Estimated by a model fitted to DFT

Within estimated r2SCAN+rVV10, trigonal ZrSe<sub>2</sub>(0001) with a hexagonal YbSi<sub>2</sub>(10-11) overlayer (remark: this method failed a lab check: work of separation) is found to have an interface separation energy of 0.66 J/m².
Within estimated r2SCAN+rVV10, anti-rutile-structured Ti<sub>2</sub>N(101) with an Y(0001) overlayer (remark: this method has passed no lab check, and failed one on pairs that react) is found to have a work of interfacial separation per unit area of 2.63 J/m².
tetragonal TiAl(101) with a trigonal Ni<sub>2</sub>In<sub>3</sub>(10-10) overlayer was studied in estimated r2SCAN+rVV10, where its interface separation energy equals 2.83 J/m².
Within estimated r2SCAN+rVV10, P2/c ScNbO4(110) on Cc Cu2GeS3(010) is found to have an interface separation energy of 0.9 J/m².
orthorhombic NiGe(001) with an orthorhombic Zr<sub>3</sub>AlN(021) overlayer was studied in estimated r2SCAN+rVV10, where its interface separation energy equals 3.64 J/m².
Within estimated r2SCAN+rVV10, tetragonal In(101) with an orthorhombic CoGe<sub>2</sub>(110) overlayer is found to have an interface separation energy of 1.93 J/m².
orthorhombic Cu<sub>2</sub>GeTe<sub>3</sub>(121) with a cubic ScRh<sub>3</sub>(111) overlayer was studied in estimated r2SCAN+rVV10, where its interface separation energy equals 2.68 J/m².
Within estimated r2SCAN+rVV10, trigonal Ge<sub>2</sub>Sb<sub>2</sub>Te<sub>5</sub>(0001) with a hexagonal TaS<sub>2</sub>(0001) overlayer (remark: this method failed a lab check: work of separation) is found to have an interface separation energy of 0.35 J/m².